Estimates, from a fitted model

What's the ML-estimated electron affinity χ of CsK2As? It's 0.89 eV.